Machine-learning estimates, not calculations

Task: estimate the estimated r²SCAN+rVV10 result for AgScSe2(0001) [P-3m1] with a NiGe(101) [Pnma] overlayer (remark: this method failed a lab check: work of separation).
Answer: work of interfacial separation 1.35 J m-2

Q: What does estimated r²SCAN+rVV10 give for ZrSi(210) (FeB type) with a K(110) overlayer (remark: this method has passed no lab check, and failed one on pairs that react)?
A: The work of separation (WoS) is 0.9 J m-2.

Task: estimate the estimated r²SCAN+rVV10 result for ScB12(111) [Fm-3m] with a LuRh2(111) [Fd-3m] overlayer.
Answer: work of interfacial separation 5.85 J m-2

Task: estimate the estimated r²SCAN+rVV10 result for WSe2(0001) [P6_3/mmc] with a Ba2Nb5O9(001) [P4/mmm] overlayer (remark: this method failed a lab check: work of separation).
Answer: work of interfacial separation 0.91 J m-2

Q: What does estimated r²SCAN+rVV10 give for Ta2N(11-2-1) [P-31m] with a Pd2Si(11-21) [P-62m] overlayer?
A: The work of interfacial separation is 3.6 J m-2.

Task: estimate the estimated r²SCAN+rVV10 result for TaSb2(001) [C2/m] with an ErMg(100) [Pm-3m] overlayer.
Answer: work of interfacial separation 3.07 J m-2

Task: estimate the estimated r²SCAN+rVV10 result for NbIr3(110) [Pm-3m] with a LaS(100) [Fm-3m] overlayer.
Answer: work of interfacial separation 2.84 J m-2

Q: What does estimated r²SCAN+rVV10 give for TiSe(10-10) [P6_3/mmc] with a TiSi2(010) [Fddd] overlayer?
A: The work of interfacial separation is 1.77 J m-2.

Task: estimate the estimated r²SCAN+rVV10 result for P63/mmc MoSe2(0001) on P-421m AgYTe2(100).
Answer: work of interfacial separation 0.21 J m-2

Q: What does estimated r²SCAN+rVV10 give for K2Se3(010) [Cmc2_1] with a Pb(100) [Fm-3m] overlayer (remark: this method failed a lab check: work of separation)?
A: The work of interfacial separation is 0.47 J m-2.

Task: estimate the estimated r²SCAN+rVV10 result for K2PtCl6(111) [Fm-3m] with a PtGe(011) [Pnma] overlayer (remark: this method failed a lab check: work of separation).
Answer: work of interfacial separation 0.53 J m-2

Task: estimate the estimated r²SCAN+rVV10 result for P63/mmc Os(0001) on P63/mmc ScTe(10-11).
Answer: work of interfacial separation 3.23 J m-2

Q: What does estimated r²SCAN+rVV10 give for CuGaSe2(110) [I-42d] with an Al(110) [Fm-3m] overlayer (remark: this method failed a lab check: work of separation)?
A: The work of interfacial separation is 1 J m-2.

Task: estimate the estimated r²SCAN+rVV10 result for Cd(0001) on SrMoO4(001) (scheelite structure) (remark: this method failed a lab check: a work of adhesion's change between two substrates).
Answer: work of separation (WoS) 0.38 J m-2

Task: estimate the estimated r²SCAN+rVV10 result for P63mc MoN(10-10) on Fd-3m ZnGa2O4(100) (remark: this method failed a lab check: work of separation).
Answer: work of interfacial separation 2.42 J m-2

Q: What does estimated r²SCAN+rVV10 give for Tm(10-11) [P6_3/mmc] with a LaCu2(0001) [P6/mmm] overlayer?
A: The work of interfacial separation is 2.97 J m-2.

Task: estimate the estimated r²SCAN+rVV10 result for YZn(100) [Pm-3m] with a Ni3Si(100) [Pm-3m] overlayer.
Answer: work of interfacial separation 4.36 J m-2

Q: What does estimated r²SCAN+rVV10 give for TiSi(001) [Pnma] with an In(110) [I4/mmm] overlayer?
A: The work of interfacial separation is 1.69 J m-2.

Q: What does estimated r²SCAN+rVV10 give for Rb2Se(111) [Fm-3m] with a Nb2GaC(0001) [P6_3/mmc] overlayer (remark: this method failed a lab check: work of separation)?
A: The work of interfacial separation is 0.76 J m-2.

Task: estimate the estimated r²SCAN+rVV10 result for CoSn(0001) [P6/mmm] with a TbTe(100) [Fm-3m] overlayer.
Answer: work of interfacial separation 1.87 J m-2

Task: estimate the estimated r²SCAN+rVV10 result for V3Sb(110) [Pm-3n] with a VH2(111) [Fm-3m] overlayer.
Answer: work of interfacial separation 4.01 J m-2

Task: estimate the estimated r²SCAN+rVV10 result for Pd2Si(11−21) (Fe2P type) with a Ni(111) overlayer (remark: this method has passed no lab check, and failed one on pairs that react).
Answer: work of separation (WoS) 3.61 J m-2

Task: estimate the estimated r²SCAN+rVV10 result for BaCu2O2(001) [I4_1/amd] with a NiO(100) [Fm-3m] overlayer.
Answer: work of interfacial separation 1.1 J m-2

Q: What does estimated r²SCAN+rVV10 give for TaN(10-11) [P-62m] with a Nb3Ge(100) [Pm-3n] overlayer?
A: The work of interfacial separation is 3.87 J m-2.